| crystal | method | remark | electron barrier [eV] |
|---|---|---|---|
| Hf2Si/Ge (001) contact | ML-r²SCAN with HSE06 band edges | this method failed a lab check | 0.49 |
| Ru2P/GaN (0001) contact | ML-r²SCAN with HSE06 band edges | this method failed a lab check | 0.92 |
| Lu5Si3/CdSe (0001) contact | ML-r²SCAN with HSE06 band edges | this method failed a lab check | -0.56 |
| ScCu/GaN (0001) contact | ML-r²SCAN with HSE06 band edges | this method failed a lab check | 0.85 |